# Estimates from a network trained on simulations for materials that may not exist

Compound & Space group & Method & Result \\
\hline
Ba$_{2}$UN$_{3}$ & Cmme & ML-r2SCAN & mean linear thermal expansion at 300 K 11 ppm/K \\
Ca$_{2}$Th$_{2}$C$_{3}$ & I2$_{1}$3 & ML-r2SCAN, quasi-harmonic to first order & mean linear thermal expansion at 300 K by r2SCAN 10 10⁻⁶/K \\
Zn3Si & Pmmn & ML-r2SCAN, quasi-harmonic to first order & mean linear thermal expansion at 300 K by r2SCAN 24 10⁻⁶/K \\
SnSiO$_{3}$ & R$\bar{3}$ & ML-r2SCAN+rVV10, quasi-harmonic to first order & mean linear thermal expansion at 300 K by r2SCAN 8 10⁻⁶/K \\
Mn$_{2}$FeGeC & C2/m & ML-r2SCAN & mean linear thermal expansion at 300 K 11 ppm/K \\
PoZrO$_{4}$ & P2$_{1}$ & ML-r2SCAN & mean linear thermal expansion at 300 K 8 ppm/K \\
KNb3O8 & P21/c & ML-r2SCAN, quasi-harmonic to first order & mean linear thermal expansion at 300 K by r2SCAN 9 10⁻⁶/K \\
TiC & P$\bar{6}$m2 & ML-r2SCAN, quasi-harmonic to first order & mean linear thermal expansion at 300 K by r2SCAN 6 10⁻⁶/K \\